## junction between Al0.5Ga0.5As0.75Sb0.25 and CdS0.375Se0.5Te0.125 grown on GaSb(110)
ML-HSE06 + SOC results
remark: this method failed a lab check
VBM of Al0.5Ga0.5As0.75Sb0.25 relative to CdS0.375Se0.5Te0.125: 1.00 eV

## amorphous yttrium silicon oxynitride (Y0.5Si0.5O0.949N0.534)
ML-HSE06 hybrid DFT results
remark: a learned potential made the glass
predicted electronic band gap taking tail states into account: 4.26 eV

## c-BN(110) contacted by Ti5Sn3
ML-r2SCAN meta-GGA results
γ_int: 2.52 J m-2

## Ge32Se31Te (Pm-3m)
ML-r2SCAN meta-GGA results
ΔE_f: -0.12 eV per atom

## Na2CuCeF8 (P-1)
ML-r2SCAN+rVV10 results
effective hole mass: 14.6 m_e

## C3H5BrCuN3S (P21/c), (001) surface
ML-r2SCAN+rVV10 results
valence band maximum below the vacuum level: 4.89 eV

## Hf2Nb3Sb2 (C2/m)
ML-r2SCAN meta-GGA results
plasma frequency: 2.93 eV

## PrPmF6 (P321)
ML-r2SCAN meta-GGA results
remark: 4f levels left out
predicted band gap E_g: 7.71 eV